Crystal & Symmetry & System & Functional & Remark & Result \\
\hline
junction between In₀.₁₂₅Al₀.₆₈₇₅Ga₀.₁₈₇₅P and aluminum arsenide on a (001) InP substrate & - & - & ML-HSE06 + spin-orbit coupling & this method failed a lab check & ΔEc (AlAs relative to In₀.₁₂₅Al₀.₆₈₇₅Ga₀.₁₈₇₅P) 0.2 eV \\
bcc Ti & - & In as a dilute alloying solute & ML-r2SCAN meta-GGA & - & heat of solution ΔH_sol from the pure element -0.8 eV \\
Lu2Sn2Te5 & P-3m1 & neutral Te vacancy, Te-rich & ML-HSE06+D3 & - & formation energy 2.6 eV \\
tungsten mononitride (0001) (P6̄m2)/LuNiSb(110) (F4̄3m), lattice match 3 & - & - & ML-r2SCAN+rVV10 & this method failed a lab check & work of separation (WoS) 4.0 J/m² \\
junction between silver tantalate and potassium niobate on a (001) SrSn₀.₇₅Ti₀.₂₅O₃ substrate & - & - & an ML model of a dielectric-dependent hybrid + spin-orbit coupling & this method failed a lab check & ΔEv (AgTaO₃ relative to KNbO₃) 0.3 eV \\
Cu₄AlAmLi₆O₁₁ & #46 & aluminum–americium anti-site defect pair, charge: 0 & ML-r2SCAN meta-GGA & - & energy required to interchange two atoms on nearby lattice sites 1.7 eV \\
thallium(0001) on top of Ti-ended Ti₂AlC(0001) (211 MAX type) & - & - & ML-r2SCAN+rVV10 & this method failed a lab check & interfacial cleavage energy 2.4 J/m² \\
CuZn(110) on top of Sn-ended calcium stannate (010) (orthorhombic perovskite type) & - & - & ML-r2SCAN+rVV10 & this method failed a lab check & interfacial cleavage energy 1.5 J/m² \\
titanium monoselenide on top of zinc oxide (0001̄) & - & - & ML-r2SCAN meta-GGA & - & specific interfacial energy -2.9 J/m² \\
PtSi on AlP(110) & - & - & ML-r2SCAN with HSE06 band edges & this method failed a lab check & Schottky barrier to the conduction band 0.9 eV \\
BaCaGeSe4 & P1 & (01-1) surface, from the bulk band edges & ML-r2SCAN+rVV10 & - & ionization potential 4.8 eV \\
Nb₃CsO₇ & #62 & - & ML-r2SCAN meta-GGA & - & me* 4 m0 \\
Rh₂CoZr₆ & #38 & (001) slab & ML-RPBE & - & H adsorption energy (RPBE) -0.9 eV \\
Hf₅Ge₃(101̄0) (P6₃/mcm)/V₈N(100) (P4₂/mnm) & - & - & ML-r2SCAN+rVV10 & this method failed a lab check & work of separation (WoS) 4.6 J/m² \\
W₂LuRbO₈ & #15 & - & ML-r2SCAN+U & without LO-TO splitting & highest-frequency Γ mode without LO–TO splitting 943 1/cm \\
In₄RaSe₇ & #15 & In vacancy (VIn), at the defect's most favorable μ limit & ML-r2SCAN with HSE06 band edges & further charges may be stable & formation energy for EF in the middle of the band gap 1.6 eV \\
germanium telluride (100) (Fm3̄m)/InGaSb₂(100) (P4̄m2) [zincblende (110)] & - & - & ML-r2SCAN+rVV10 & this method failed a lab check & work of separation (WoS) 0.6 J/m² \\
Zn₁₃Mg₃N₁₁ & #194 & - & ML-GGA-PBEsol & - & estimated E_gap 0.0 eV \\
MgCo2Al6O12 & I41/amd & - & ML-r2SCAN+U & - & me* 4 m0 \\
P63/mmc Al5C3N(0001) on P21 Te2O5(001) & - & - & ML-r2SCAN+rVV10 & this method failed a lab check & work of separation (WoS) 1.1 J/m² \\
Sr₂₄K₂Cs₄Te₂₇ & #129 & - & ML-r2SCAN+rVV10 & without LO-TO splitting & highest-frequency Γ mode without LO–TO splitting 163 1/cm \\
I41md NbP(001) on P4/nmm Ba2OTe(001) & - & - & ML-r2SCAN+rVV10 with HSE06 band edges & this method failed a lab check & Schottky barrier to the conduction band 0.0 eV \\
ZrHfCa₂O₆ & #14 & - & ML-r2SCAN meta-GGA & - & E_form -3.6 eV/atom \\
tantalum diboride on top of silicon(110) & - & - & ML-r2SCAN with HSE06 band edges & this method failed a lab check & Schottky barrier to the conduction band 0.5 eV \\
amorphous As50Si8Ge7Se35 & - & - & an ML model of a learned potential & - & mass density ρm 4.1 g/cc \\
Nb & Im-3m & dilute Zr solute & ML-r2SCAN meta-GGA & - & heat of solution ΔH_sol from the pure element 0.4 eV \\
SrTeS₂ & #57 & - & ML-r2SCAN+rVV10 & - & estimated E_gap 1.2 eV \\
MoWScB₆ & #55 & (210) slab & ML-r2SCAN meta-GGA & - & E_vac − EF 4.5 eV \\
Fm-3m Li2O(111) on Fm-3m Mg2Ge(111) & - & - & ML-r2SCAN+rVV10 with HSE06 band edges & - & ΔEv (Li₂O relative to Mg₂Ge) -3.7 eV \\
SnKBr₃ & #63 & - & ML-r2SCAN+rVV10 & - & me* 0.5 m0 \\
V₇ZnBa₂₄O₄₀ & #119 & - & ML-r2SCAN+U & - & E_form -2.9 eV/atom \\
Sr3Mn2Zn18In18Mo & P3m1 & - & ML-r2SCAN meta-GGA & - & ωp 3.1 eV \\